ML estimates for possibly hypothetical materials (not simulated directly):

ML-r²SCAN predicts that Hg2TlKF8 [P2/m] has an ε_0 − ε_∞ of 6.
ML-r²SCAN gives Cd2Zn4Ta3P6N3 [P-3] an ε_0 − ε_∞ of 13.
ML-r²SCAN gives monolithium phosphate [Pna2_1] an ε_0 − ε_∞ of 2.6.
ML-r²SCAN predicts that In2SiO5 [Cmc2_1] has an ε_0 − ε_∞ of 6.
ML-r²SCAN gives CdAl2SeS3 [P1] an ε_0 − ε_∞ of 2.9.
ML-r2SCAN and HSE06 predicts that CuTb2Ge4O12 [P-1] has an ε_0 − ε_∞ of 5.
ML-r2SCAN and r2SCAN+rVV10 predicts that In2AgLa3Se8 [Cmc2_1] has an ε_0 − ε_∞ of 9.
ML-r2SCAN and r2SCAN+rVV10 predicts that Al7AsS8 [P-6m2] has an ε_0 − ε_∞ of 2.1.